ML-r2SCAN+rVV10 and HSE06 gives monoclinic MgN4H8F2 in C2/m an electronic contribution to the dielectric constant of 2.29.

ML-r²SCAN predicts that tetragonal LaTaO4 in I4_1/a has an electronic contribution to the dielectric constant of 4.08.

ML-r²SCAN gives monoclinic NaNb13O33 in C2/m an electronic contribution to the dielectric constant from r2SCAN of 4.74.

ML-HSE predicts that triclinic Rb3ThV4HSe2O20 in P1 has an electronic contribution to the dielectric constant of 3.10.

ML-HSE predicts that monoclinic SrNiF5 in P2_1/c has an electronic contribution to the dielectric constant of 2.53.

ML-r2SCAN and r2SCAN+rVV10 predicts that monoclinic Li2MgAl2S5 in P2_1 has an electronic contribution to the dielectric constant of 3.88.

ML-r²SCAN predicts that rhombohedral PbMg2O4 in R3m has an electronic contribution to the dielectric constant from r2SCAN of 4.28.

ML-r²SCAN gives tetragonal LaAlV2O8 in I-4 an electronic contribution to the dielectric constant of 4.34.

ML-r²SCAN predicts that triclinic Mg3Al3N5 in P-1 has an electronic contribution to the dielectric constant of 4.37.

ML-r²SCAN gives monoclinic Ba2Ta3VO12 in C2 an electronic contribution to the dielectric constant of 4.43.

ML-HSE gives tetragonal MoTe2Se7 in I-42m an electronic contribution to the dielectric constant of 9.4.

ML-r²SCAN predicts that orthorhombic Cu2B2Mo3O14 in Imma has an electronic contribution to the dielectric constant from r2SCAN of 3.89.

ML-r²SCAN predicts that YSc3O6 in Ia-3 has an electronic contribution to the dielectric constant of 4.18.

ML-HSE gives monoclinic BaTi(AsO4)2 in C2/m an electronic contribution to the dielectric constant of 3.29.

ML-r²SCAN predicts that tetragonal K2PtF6 in P4_2/mnm has an electronic contribution to the dielectric constant of 2.22.

ML-r²SCAN gives trigonal CsRb2LuNb2O8 in P-3m1 an electronic contribution to the dielectric constant from r2SCAN of 3.09.

ML-r2SCANh predicts that NaSO2 in P63/mmc has an electronic contribution to the dielectric constant of 2.49.

ML-r2SCAN and HSE06 gives triclinic BaCu(SeO4)2 in P-1 an electronic contribution to the dielectric constant of 3.03.

ML-HSE gives orthorhombic Ag2CdGeTe4 in Pna2_1 an electronic contribution to the dielectric constant of 9.0.

ML-HSE gives Si5Bi2Se5S10 in Cmc21 an electronic contribution to the dielectric constant of 5.53.

ML-r²SCAN predicts that rhombohedral CaPaBi2 in R-3m has an electronic contribution to the dielectric constant of 16.9.

ML-HSE gives monoclinic NiB48As8 in Cm an electronic contribution to the dielectric constant of 8.3.

ML-r²SCAN gives GeBrCl in R3m an electronic contribution to the dielectric constant from r2SCAN of 4.70.

ML-r2SCAN and r2SCAN+rVV10 gives triclinic Sb8O9S3 in P-1 an electronic contribution to the dielectric constant of 6.32.

ML-HSE gives triclinic K2Ca6Cr2TcN11 in P-1 an electronic contribution to the dielectric constant of 5.14.

ML-HSE gives cubic Ni(ClO4)2 in Pa-3 an electronic contribution to the dielectric constant of 2.56.

ML-r²SCAN gives Pt4O5N2 in R-3m an electronic contribution to the dielectric constant of 8.8.

ML-HSE predicts that monoclinic HgCdAs4O12 in C2/m has an electronic contribution to the dielectric constant of 3.67.

ML-r2SCAN+U and HSE06 gives monoclinic MgNi2Cl3F3 in P2/m an electronic contribution to the dielectric constant of 2.81.

ML-r²SCAN predicts that orthorhombic Si2ON2 in Imm2 has an electronic contribution to the dielectric constant from r2SCAN of 3.25.

ML-HSE predicts that monoclinic K3PuO4(OH)2·3H2O in C2/c has an electronic contribution to the dielectric constant of 2.60.

ML-HSE predicts that monoclinic Cu3PO4 in C2/c has an electronic contribution to the dielectric constant of 3.87.